Values estimated by a neural network for possibly hypothetical materials (not calculations).

When monolayer GaTe on In(101) is calculated with ML-r2SCAN+rVV10 with HSE06 band edges (remark: this method failed a lab check), the electron barrier is 0.41 eV.
We ran ML-HSE on Tl2CdUSe4 in P3_221 and found that its predicted band gap is 1.79 eV.
When monolayer Sb2Te3 on Bi(01-12) is calculated with ML-r2SCAN+rVV10, the unrelaxed work of separation is 0.36 J/m².
We ran ML-r²SCAN on Cu with Ca in solid solution (650 K) and found that its free energy of segregation to grain boundaries is -1.36 eV.
We ran ML-r²SCAN on glassy Ti0.85Ca0.15O1.85 (remark: a learned potential made the glass) and found that its static dielectric constant is 28.5.
We ran ML-r2SCAN+rVV10 on Hg5OS4 in I-4 and found that its predicted band gap is 0.00 eV.
We ran ML-r²SCAN on VCoSi/Ga2AsSb(001) and found that its interface energy is 1.72 J/m².
When glassy La0.61Si0.39OxNy (N/(N+O) = 0.16) is calculated with ML-r2SCAN+rVV10 (remark: a learned potential made the glass), the density is 5.22 g/cm³.
We ran ML-r2SCAN+rVV10 on TlBa2YS5 in Cmc2_1 and found that its predicted band gap is 1.19 eV.
When C2GeTiO8 in I-4 is calculated with ML-r²SCAN, the mean electron effective mass is 7.4 electron masses.
We ran ML-r2SCAN+rVV10 on K2NiS3 in Fdd2 and found that its mean electron effective mass is 2.19 electron masses.
When MnPd5Au2 in Pbam is calculated with ML-r²SCAN, the plasma frequency is 4.87 eV.
We ran ML-HSE06 + spin-orbit coupling on the Al0.5625Ga0.4375As0.375Sb0.625/InAlAs (6.25% In) heterojunction on InP(001) (remark: this method failed a lab check) and found that its electron barrier from the first layer into the second is -0.41 eV.
When the (01-12) surface of Sc2Rh3Ge in R-3m is calculated with ML-r²SCAN, the work function is 4.02 eV.
We ran ML-r²SCAN on HfMgPN in R-3m and found that its formation energy is -1.28 eV per atom.
We ran ML-r²SCAN on Mg15W48SnN16 in Fmm2 and found that its bulk modulus is 252 GPa.